Surrogate-model predictions

ML-estimated r2SCAN+rVV10 gives Ni3N(0001) covered by Fe3Si(111) a work of separation of 4.64 J/m².
ML-estimated r2SCAN+rVV10 predicts that P-3m1 PtTe2(0001) on Fm-3m Co2MnSi(111) has a work of separation of 2.59 J/m².
ML-estimated r2SCAN+rVV10 predicts that Ag2O(110) covered by MgV2O6(001) has a work of separation of 0.65 J/m².
ML-estimated r2SCAN+rVV10 predicts that MgMoN2(0001) covered by SrSn(010) (remark: this method failed a lab check: work of separation) has a work of separation of 1.73 J/m².
ML-estimated r2SCAN+rVV10 gives Sn(101) covered by HfC(100) a work of separation of 1.54 J/m².
ML-estimated r2SCAN+rVV10 predicts that RuSb2(110) covered by SnS2(0001) has a work of separation of 0.32 J/m².
ML-estimated r2SCAN+rVV10 gives SrF2(110) covered by CuTe(001) (remark: this method failed a lab check: work of separation) a work of separation of 0.24 J/m².
ML-estimated r2SCAN+rVV10 gives CoPt(001) covered by SrTl(110) a work of separation of 2.59 J/m².
ML-estimated r2SCAN+rVV10 predicts that Fm-3m NaBr(110) on Fm-3m LiH(100) has a work of separation of 0.24 J/m².
ML-estimated r2SCAN+rVV10 predicts that Fm-3m TaN(100) on P6/mmm YCu5(0001) has a work of separation of 2.17 J/m².
ML-estimated r2SCAN+rVV10 predicts that GdVO4(110) covered by ScAlN2(010) [wurtzite (10-10)] has a work of separation of 2.03 J/m².
ML-estimated r2SCAN+rVV10 gives Pm-3m ScPt3(110) on C2/m Ga2O3(100) (remark: this method failed a lab check: work of separation) a work of separation of 1.36 J/m².
ML-estimated r2SCAN+rVV10 gives tetragonal BaTiO3(110) covered by MgAu(110) (remark: this method failed a lab check: work of separation) a work of separation of 1.15 J/m².
ML-estimated r2SCAN+rVV10 gives HfSiO4(110) covered by HfRu(100) (remark: this method failed a lab check: work of separation) a work of separation of 2.08 J/m².
ML-estimated r2SCAN+rVV10 predicts that RbI(100) covered by VNi3(001) (remark: this method failed a lab check: work of separation) has a work of separation of 0.62 J/m².
ML-estimated r2SCAN+rVV10 predicts that VNi3(101) covered by FePt(101) has a work of separation of 4.76 J/m².
ML-estimated r2SCAN+rVV10 gives Cu2ZnGeSe4(001) covered by SrHg(100) (remark: this method failed a lab check: work of separation) a work of separation of 2.28 J/m².
ML-estimated r2SCAN+rVV10 predicts that InP(111)B covered by Au(111) (remark: this method failed a lab check: work of separation) has a work of separation of 1.36 J/m².
ML-estimated r2SCAN+rVV10 predicts that BaSe(100) covered by TiN(100) (remark: this method failed a lab check: work of separation) has a work of separation of 0.57 J/m².
ML-estimated r2SCAN+rVV10 gives Sr2Nb5O9(001) covered by MnAl(001) a work of separation of 1.82 J/m².
ML-estimated r2SCAN+rVV10 predicts that FeAl3Si2(001) covered by ScS(100) has a work of separation of 1.43 J/m².
ML-estimated r2SCAN+rVV10 predicts that Li3N(10-10) covered by Sr2Sn(001) has a work of separation of 0.61 J/m².
ML-estimated r2SCAN+rVV10 gives CuInSe2(110) covered by HfN(100) (remark: this method failed a lab check: work of separation) a work of separation of 1.44 J/m².
ML-estimated r2SCAN+rVV10 gives Fd-3m PrMg2(100) on Pm-3m Ti3AlC(110) a work of separation of 2.84 J/m².
ML-estimated r2SCAN+rVV10 predicts that Bi2Te3(0001) covered by V2AlC(0001) (remark: this method failed a lab check: work of separation) has a work of separation of 2.59 J/m².
ML-estimated r2SCAN+rVV10 gives MgCO3(10-14) covered by GeSe(100) a work of separation of 0.32 J/m².
ML-estimated r2SCAN+rVV10 gives P63/mmc TaS2(0001) on I4/mmm Ba2ZnN2(110) (remark: this method failed a lab check: work of separation) a work of separation of 0.99 J/m².
ML-estimated r2SCAN+rVV10 gives KCl(100) covered by perovskite CaSnO3(010) a work of separation of 0.44 J/m².
ML-estimated r2SCAN+rVV10 gives CrO2(100) covered by NiSi(001) a work of separation of 2.38 J/m².
ML-estimated r2SCAN+rVV10 predicts that MgAl2Se4(0001) covered by V3Si(111) (remark: this method failed a lab check: work of separation) has a work of separation of 1.26 J/m².
ML-estimated r2SCAN+rVV10 predicts that cubic GeTe(100) covered by Fe(100) (remark: this method failed a lab check: work of separation) has a work of separation of 2.91 J/m².
ML-estimated r2SCAN+rVV10 predicts that Fm-3m LiH(100) on Cmcm SnSe(010) has a work of separation of 0.35 J/m².